Machine-learning estimates, not calculations

compound	symmetry	system	theory	remark	result
2H-moly disulfide	P6_3/mmc	As_Mo–Ti_Mo complex	estimated HSE06	shallow levels aren't counted	transition level above valence band (0/-1) 0.14 eV
tetragonal zirconium(IV) oxide	P4_2/nmc	molybdenum diffusing interstitially, 3+ charge state	ML-r2SCAN	-	migration barrier 2.45 eV
alpha-aluminum(III) oxide	-	C_O–O_i complex	estimated HSE06	-	binding energy (positive if they attract) (between neutral defects) 3.3 eV
β-gallium sesquioxide	-	Be_Ga–P_O complex	ML-estimated HSE06	-	binding energy (positive if they attract) (Fermi level at the conduction band's bottom) -0.49 eV
rutile germanium(IV) oxide	-	Y_Ge–K_i complex	surrogate HSE06	-	binding energy (positive if they attract) (Y_Ge(0) + K_i(+1) → Y_Ge–K_i(+1)) 0.33 eV
zinc-blende GaAs	F-43m	Se on As's site next to interstitial N	estimated HSE06	-	binding energy (positive if they attract) (Se_As(+1) + N_i(0) → Se_As–N_i(+1)) 0.13 eV
zircon-type hafnium(IV) silicate	I4_1/amd	gold diffusing interstitially, 3+ charge state	estimated r2SCAN	-	migration barrier 0.91 eV
4H-carborundum	-	Cl_C–Sn_Si complex	ML-estimated HSE06	-	binding energy (positive if they attract) (between neutral defects) 0.36 eV
alpha-quartz SiO2	P3221	O on Si's site next to interstitial Li	surrogate HSE06	-	binding energy (positive if they attract) (O_Si(+1) + Li_i(+1) → O_Si–Li_i(+2)) -0.36 eV
diamond-cubic Ge	Fd-3m	interstitial C next to interstitial Co	ML-HSE06	-	binding energy (positive if they attract) (C_i(0) + Co_i(+1) → C_i–Co_i(+1)) 0.77 eV
wurtzite aluminium nitride	-	As_N–S_N complex	surrogate HSE06	-	binding energy (positive if they attract) (As_N(0) + S_N(+1) → As_N–S_N(+1)) -0.03 eV
bixbyite In2O3	Ia-3	Re on In's site next to interstitial H	estimated HSE06	shallow levels aren't counted	transition level above valence band (+2/+1) 2.41 eV
ordered zinc-blende Si0.5Ge0.5	F-43m	vanadium diffusing interstitially, 1- charge state	ML-r2SCAN	-	migration barrier 1.25 eV
rutile titanium(IV) oxide	-	S_O–Cu_i complex	surrogate HSE06	-	binding energy (positive if they attract) (S_O(+4) + Cu_i(+2) → S_O–Cu_i(+6)) -0.21 eV
indium gallium zinc oxide (InGaZnO4)	P2/m	Sn_Zn–Na_i complex, ordered alloy phase	ML-predicted HSE06	shallow levels aren't counted	transition level above valence band (+2/+1) 2.74 eV
cubic gallium monophosphide	-	Be_Ga–Cr_i complex	estimated HSE06	-	binding energy (positive if they attract) (Be_Ga(-1) + Cr_i(+2) → Be_Ga–Cr_i(+1)) 1.18 eV